Machine-learning estimates, not calculations

Within estimated HSE06, Zn-site Sc neighboring H at an interstitial site in zinc-blende ZnS [#216] (remark: shallow levels aren't counted) is found to have a transition level above valence band (+2/0) of 1.5 eV.